Predictions of a model fitted to DFT.

With ML-r2SCAN, we obtain for Sc in Cu at 550 K a ΔG_seg (bulk → GB) of -0.8 eV.